Surrogate-model predictions

compound, space group, case, functional, remark, result
monoclinic ZrO2, P2_1/c, barium substituting for zirconium complexed with silicon substituting for zirconium, ML-HSE, -, binding energy (positive if they attract) (Fermi level at the conduction band's bottom) 0.34 eV
rhombohedral LaAlO3, R-3c, "Lu_i diffusion, singly positive", surrogate r²SCAN, -, migration barrier 1.59 eV
alpha-Al2O3, -, oxygen-on-aluminum antisite defect complexed with yttrium substituting for aluminum, surrogate HSE, shallow levels aren't counted, transition level below conduction band (-1/-2) 3.22 eV
α-quartz SiO2, -, copper substituting for silicon complexed with tin substituting for silicon, ML-estimated HSE, -, binding energy (positive if they attract) (Cu_Si(+1) + Sn_Si(0) → Cu_Si–Sn_Si(+1)) 0.36 eV
monoclinic HfO2, P2_1/c, copper substituting for hafnium complexed with a hafnium vacancy, ML-predicted HSE, -, binding energy (positive if they attract) (Fermi level at the host's own trapped hole's level) 0.13 eV
gallium nitride GaN, -, carbon substituting for nitrogen complexed with phosphorus substituting for gallium, estimated HSE, -, binding energy (positive if they attract) (C_N(-1) + P_Ga(+2) → C_N–P_Ga(+1)) 1.74 eV
BN, P63/mmc, "K migration by the interstitial mechanism, hexagonal, charge +1", ML-estimated r²SCAN, -, migration barrier 0.31 eV
4H-SiC, -, germanium substituting for carbon complexed with a silicon-on-carbon antisite defect, surrogate HSE, -, binding energy (positive if they attract) (between neutral defects) -0.14 eV
rutile GeO2, -, silicon substituting for germanium complexed with a lithium interstitial defect, ML-HSE, -, binding energy (positive if they attract) (Fermi level at mid-gap) 0.08 eV
hafnium zirconium oxide HfZrO4, Pc, "lanthanum substituting for zirconium complexed with a zirconium vacancy, ordered alloy phase", ML-HSE, shallow levels aren't counted, transition level below conduction band (-3/-5) 3.32 eV
bixbyite In2O3, -, nitrogen substituting for oxygen complexed with a beryllium interstitial defect, surrogate HSE, shallow levels aren't counted, transition level above valence band (+6/+5) 0.4 eV
Ge, -, substitutional iodine impurity complexed with a nitrogen interstitial defect, surrogate HSE, shallow levels aren't counted, transition level above valence band (+2/+1) 0.64 eV